A fitted model's guesses for real and hypothetical materials (not first-principles results):

Calculations on an Ir<sub>2</sub>Si contact on H-terminated diamond(110) with ML-DFT (r2SCAN) yield an interface energy of 0.9 J/m^2.

Calculations on a TiZn<sub>3</sub> contact on InP(001) with ML-DFT (r2SCAN) yield an interface energy of 0.3 J/m^2.

Calculations on HfSi on diamond(001) with ML-DFT (r2SCAN) yield an interface energy of 3.6 J/m^2.

With ML-DFT (r2SCAN), we obtain for a V contact on AlN(10-10) an interface energy of 2.1 J/m^2.

Calculations on TiB2 on AlGaN2(000-1) with ML-DFT (r2SCAN) yield an interface energy of 0.7 J/m^2.

With ML-DFT (r2SCAN), we obtain for a PdSn<sub>3</sub> contact on 6H-SiC(000-1) an interface energy of 1.5 J/m^2.

Calculations on a Co contact on AlGaN<sub>2</sub>(000-1) with ML-DFT (r2SCAN) yield an interface energy of 2.9 J/m^2.

With ML-DFT (r2SCAN), we obtain for a CaAg contact on InP(110) an interface energy of -1.1 J/m^2.

With ML-DFT (r2SCAN), we obtain for a ZrSi contact on CdS(000-1) an interface energy of -0.5 J/m^2.

With ML-DFT (r2SCAN), we obtain for a ZrGe<sub>2</sub> contact on AlGaAs<sub>2</sub>(001) an interface energy of 0.2 J/m^2.

With ML-DFT (r2SCAN), we obtain for a Li contact on AlN(000-1) an interface energy of 1.2 J/m^2.

With ML-DFT (r2SCAN), we obtain for a WB contact on CdTe(110) an interface energy of 1.9 J/m^2.

Calculations on an YGa<sub>2</sub> contact on CdZnTe<sub>2</sub>(001) with ML-DFT (r2SCAN) yield an interface energy of 0.0 J/m^2.

Calculations on TiCu2Al on AlN(000-1) with ML-DFT (r2SCAN) yield an interface energy of 2.1 J/m^2.

With ML-DFT (r2SCAN), we obtain for an YRh contact on ZnO(000-1) an interface energy of -2.8 J/m^2.

Calculations on a TiIr<sub>3</sub> contact on AlP(110) with ML-DFT (r2SCAN) yield an interface energy of 0.7 J/m^2.